Estimates from a network trained on simulations for real and hypothetical materials:

ML-r2SCAN+D3 predicts that amorphous Ge27Si18Te45Se10 (remark: a learned potential made the glass) has a formation energy of 0.01 eV/atom.
ML-r2SCAN+D3 predicts that amorphous GeAsTeS (atomic ratio Ge:As:Te:S = 22:9:10:59) (remark: a learned potential made the glass) has a formation energy of -0.17 eV/atom.
ML-r2SCAN+D3 gives amorphous Si37Ge19Te33Se11 (remark: a learned potential made the glass) a formation energy of 0.00 eV/atom.
ML-r2SCAN+D3 predicts that amorphous As22Si4Se60Te14 (remark: a learned potential made the glass) has a formation energy of -0.03 eV/atom.
ML-r2SCAN+D3 gives amorphous Ge23Si7Te54Se16 (remark: a learned potential made the glass) a formation energy of -0.01 eV/atom.
ML-r2SCAN+D3 gives amorphous GeSiSbTeS (atomic ratio Ge:Si:Sb:Te:S = 40:11:8:23:18) (remark: a learned potential made the glass) a formation energy of -0.02 eV/atom.
ML-r2SCAN meta-GGA gives amorphous Sb48Ta41Sc11 oxide (remark: a learned potential made the glass) a formation energy of -2.40 eV/atom.
ML-r2SCAN+D3 gives amorphous Ge24Se76 (remark: a learned potential made the glass) a formation energy of -0.12 eV/atom.